Values estimated by a neural network (not first-principles results)

With ML-r2SCAN+rVV10, we obtain for K2LiNbTe4 (111) in Fddd a surface energy of 0.23 J/m². Calculations on ytterbium dialuminide (10-11) in P63/mmc with ML-r2SCAN+rVV10 yield a surface energy of 1.41 J/m². With ML-PBEsol, we obtain for TiTa2Rh (100) in P4mm a surface energy of 2.75 J/m². With ML-r2SCAN, we obtain for Mg2SnSeBr4 (010) in Cmcm a surface energy of 0.11 J/m². With ML-r2SCAN, we obtain for MgIn4Te7 (10-1) in C2 a surface energy of 0.34 J/m². With ML-r2SCAN, we obtain for Y6Mg23H (100) in Fm-3m a surface energy of 0.95 J/m². With ML-r2SCAN, we obtain for Ba3Cu4Se4 (310) in Immm a surface energy of 0.40 J/m². With ML-r2SCAN, we obtain for Zr4Ag2O (311) in Fd-3m a surface energy of 1.67 J/m².